Machine-learning estimates for real and hypothetical materials (not calculations).

We ran ML-r2SCAN+rVV10 with HSE06 band edges on CuZn(110) on a rhombohedral trifluoride-type AlF₃(101̄0) substrate and found that its n-type barrier height is 2.45 eV. We ran ML-r2SCAN+rVV10 with HSE06 band edges on Na(110) on a fluorite-type CdF₂(110) substrate and found that its n-type barrier height is -0.22 eV. When W(110) on a scheelite-type CaWO₄(112) substrate is calculated with ML-r2SCAN+rVV10 with HSE06 band edges, the n-type barrier height is 1.26 eV. We ran ML-r2SCAN+rVV10 with HSE06 band edges on Co(0001) on a HfO₂(100) (polar orthorhombic hafnia type) substrate and found that its n-type barrier height is 2.08 eV.